Surrogate-model predictions

formula	space group	system	functional	remark	result
AlN	P63mc	0 state of Se on interstitial sites, wurtzite	ML-r2SCAN	-	hopping barrier for long-range diffusion 1.43 eV
c-Si	-	P at a site normally held by Si with the Pd_Si substitutional defect as its nearest neighbour	ML-predicted HSE06	shallow levels aren't counted	transition level above valence band (0/-1) 1.01 eV
B4 ZnO	-	complex of Si in place of one O atom and an extra, interstitial K atom	ML-predicted HSE06	shallow levels aren't counted	thermodynamic charge transition level (+3/+1) from the valence band 0.59 eV
ZnSe	F-43m	Ti migration by the vacancy mechanism, zinc-blende, on Zn's site, paired with a vacancy of Zn, charge -2	ML-predicted r2SCAN	-	migration barrier 1.55 eV
rutile TiO2	-	Al_Ti-Zr_Ti pair	surrogate HSE06	-	binding energy (positive if they attract) (Al_Ti(+1) + Zr_Ti(0) → Al_Ti–Zr_Ti(+1)) 0.04 eV
diamond-cubic Ge	Fd-3m	Zn_Ge substitution beside Ga on the Ge site	ML-HSE06	-	binding energy for E_F pinned at mid-gap -0.75 eV
m-HfO2	-	complex of one C atom in place of a host Hf atom and Si on the Hf sublattice at nearest-neighbour separation	surrogate HSE06	-	energy released by the reaction C_Hf(+2) + Si_Hf(+1) → C_Hf–Si_Hf(+3) 1.18 eV
crystalline InGaZnO4, with Ga and Zn ordered in rows	-	V_Ga defect immediately neighbouring S occupying one O site	ML-HSE06	-	binding energy, neutral complex from neutral partners 3.66 eV
wurtzite GaN	-	complex of Cl substituting for N and interstitial N	ML-predicted HSE06	-	fixed-charge binding energy for Cl_N(+2) + N_i(-1) → Cl_N–N_i(+1) 1.62 eV
4H-SiC	-	one N atom in place of a host Si atom as a nearest neighbour of Cr at an interstitial site	ML-HSE06	shallow levels aren't counted	+2/+1 level below the conduction band minimum 2.34 eV
β-Si3N4	-	hydrogen interstitial beside scandium replacing a silicon atom	surrogate HSE06	-	binding energy associated with Sc_Si(-1) + H_i(-1) → Sc_Si–H_i(-2) -0.18 eV
bixbyite In2O3	-	Si on In's site next to interstitial N	ML-predicted HSE06	-	energy lowering upon pairing, Si_In(+1) + N_i(+2) → Si_In–N_i(+3) 0.52 eV
β-Ga2O3	-	Ga_i interstitial beside As on the O site	ML-HSE06	-	defect-pair binding energy for As_O(+1) + Ga_i(+3) → As_O–Ga_i(+4) -0.33 eV
zinc-blende GaAs	F-43m	interstitial Ni adjacent to the Be_Ga substitutional defect	ML-estimated HSE06	-	binding energy of the pair in charge state -1 0.21 eV
α-quartz SiO2	-	Hf in place of one Si atom next to S on the O site	surrogate HSE06	-	binding energy (positive if they attract) (Hf_Si(0) + S_O(+2) + 2 h⁺ → Hf_Si–S_O(+4)) 2.55 eV
h-BN	P63/mmc	O at an interstitial site and the Br-on-N substitution side by side	surrogate HSE06	-	binding energy (positive if they attract) (Br_N(0) + O_i(-2) → Br_N–O_i(-2)) 1.78 eV
CuAu-I ordered InGaAs2	P-4m2	Ag on Ga's site next to Li on Ga's site, an ordered alloy	estimated HSE06	-	binding energy (positive if they attract) (Ag_Ga(-1) + Li_Ga(-1) → Ag_Ga–Li_Ga(-2)) 0.16 eV
Hf0.5Zr0.5O2 in hafnia's polar orthorhombic form, with Hf and Zr in alternate (001) planes	-	one Y atom in place of a host Hf atom as a nearest neighbour of B at a site normally held by Hf	ML-estimated HSE06	-	Fermi-level-dependent binding energy at mid-gap 0.2 eV
monoclinic ZrO2	-	substitutional Y on the Zr site and In at a site normally held by Zr on neighbouring sites	surrogate HSE06	-	neutral complex dissociation energy 1.16 eV
bulk 2H-WS2	-	substitutional Sr on the W site and Ag occupying one W site side by side	surrogate HSE06	-	energy lowering upon pairing, Ag_W(-1) + Sr_W(-1) → Ag_W–Sr_W(-2) 0.82 eV
rock-salt MgO	-	complex of barium on the magnesium site and scandium replacing a magnesium atom	ML-estimated HSE06	shallow levels aren't counted	+2/+1 ionization level above the VBM 0.26 eV
bulk 2H-MoS2	-	interstitial Cr atom in the first coordination shell of one Ge atom in place of a host Mo atom	ML-HSE06	-	pair binding energy for a Fermi level at the valence band's top 1.06 eV
alpha-quartz GeO2	P3121	beryllium atom at an interstitial site paired with a lithium interstitial	ML-predicted HSE06	shallow levels aren't counted	+3/+1 charge-state transition energy above the VBM 3.06 eV
bixbyite Y2O3	-	As on interstitial sites in the +1 charge state	surrogate r2SCAN	-	migration barrier 1.15 eV